Estimates, from a fitted model

# ML-estimated fundamental gap [eV]; ML-estimated Debye temperature [K]; ML-estimated modulus of compression [GPa]; ML-estimated room-temperature thermal conductivity [W/(m K)]; ML-estimated enthalpy of formation [eV per atom]
Bi$_2$Te$_{1.1}$S$_{1.9}$ is 0.29, 181, 40.3, 0.89, -0.26
ClBr is 2.50, 128, 7.5, 1.24, -0.12
BaN$_4$ is 4.38, 234, 38.2, 3.03, -0.22
Sb$_{0.36}$Ga$_{1.44}$Bi$_{0.24}$S$_{2.96}$ is 2.14, 241, 31.5, 1.02, -0.70
Rb$_3$Mg$_2$F$_7$ is 10.23, 384, 53, 2.46, -3.47
Rb1.54Cu1.1Ti6.9O16 is 2.26, 498, 127, 2.23, -2.99
TlAsO$_2$ is 2.82, 185, 24.2, 1.60, -1.16
BeAg2Sn0.94Ge0.06Se4 is 1.62, 203, 52, 0.66, -0.41
Cu$_2$O$_{0.95}$N$_{0.05}$ is 2.29, 179, 112, 4.52, -0.55
C$_{10}$H$_9$Cl$_{0.4}$I$_{0.6}$O$_3$ [P$\bar{1}$] is 3.17, 256, 11.3, 2.29, -0.16
Ca0.9Ba0.1Se is 3.82, 302, 51, 4.66, -2.30
Cs3I3Br2N6F16 is 3.31, 131, 11.0, 0.58, -1.08
Br$_6$Cl$_3$CrCs$_2$Pt is 1.34, 126, 14.5, 0.56, -1.21
Y$_2$Si$_2$S$_{1.94}$Cr$_{0.06}$O$_5$ [I4/mmm] is 3.76, 455, 117, 4.22, -3.09
AgBiGeS$_4$ is 1.57, 210, 38.1, 0.52, -0.35
KLi0.8Tl0.2Se is 2.33, 217, 23.7, 1.07, -1.26